Surrogate-model predictions

surrogate r²SCAN+rVV10 predicts that P2/c Lu2WO6(100) on R-3c Ga2O3(01-12) has a W_sep of 1.55 J/m2.